Rough figures, taken from calculations and perturbed at random

{"formula": "hexagonal La2O3", "sg": "P-3m1", "case": "Si at a site normally held by La adjacent to substitutional Hf on the La site", "xc": "approximate HSE06", "remark": "the host may rearrange around Hf_La–Si_La(+4)", "E_C − ε(+4/+2) [eV]": 4.73}
{"formula": "β-Si3N4", "sg": "P63/m", "case": "single C atom replacing Si as a nearest neighbour of Mg occupying one Si site", "xc": "approximate HSE06", "neutral-state association energy [eV]": 2.9}
{"formula": "diamond", "case": "1NN complex of one B atom in place of a host C atom with the Si-on-C substitution", "xc": "approximate HSE06", "stabilization energy of the pair in B_C(-1) + Si_C(0) + h⁺ → B_C–Si_C(0) [eV]": 0.24}
{"formula": "bixbyite Sc2O3", "case": "first-neighbour pair formed by Si on the Sc sublattice and a single O vacancy", "xc": "approximate HSE06", "pair binding energy for a Fermi level at the conduction band's bottom [eV]": 1.58}
{"formula": "monoclinic HfO2", "case": "strontium on the hafnium site paired with tantalum substituting for hafnium", "xc": "approximate HSE06", "remark": "the host may rearrange around Sr_Hf–Ta_Hf(+2); the host may rearrange around Sr_Hf–Ta_Hf(+1)", "transition level below conduction band (+2/+1) [eV]": 4.53}
{"formula": "Hf0.5Zr0.5O2 in hafnia's polar orthorhombic form, with Hf and Zr in alternate (001) planes", "case": "complex of N substituting for O and Ti at a site normally held by Hf at nearest-neighbour separation", "xc": "approximate HSE06", "transition level above valence band (+1/-1) [eV]": 2.11}
{"formula": "α-Al2O3", "sg": "R-3c", "case": "N on O's site next to Zr on Al's site", "xc": "approximate HSE06", "binding energy (positive if they attract) (N_O(-1) + Zr_Al(-1) → N_O–Zr_Al(-2)) [eV]": 0.23}
{"formula": "zinc-blende GaAs", "case": "one As atom in place of a host Ga atom and As at a site normally held by Ga side by side", "xc": "approximate HSE06", "remark": "the host may rearrange around As_Ga–As_Ga(0); at or just beyond a band edge in HSE06", "0/-2 thermodynamic level (from VBM) [eV]": 1.34}